## amorphous Hf68Ti20Zr7La5 oxynitride with 74% N
ML-r2SCAN+rVV10 results
remark: a learned potential made the glass
material density: 8.61 g/cc

## ScSb in contact with Si(001), with Zn segregated at the interface
ML-r2SCAN with HSE06 band edges results
remark: this method failed a lab check
n-SBH: 0.27 eV

## Y4C5 [Pbam], (130) surface
ML-r2SCAN+rVV10 results
electron work function: 2.97 eV

## La1 N3 Ta1 [P1]
ML-DFT (r2SCAN) results
hole effective mass: 1.55 m0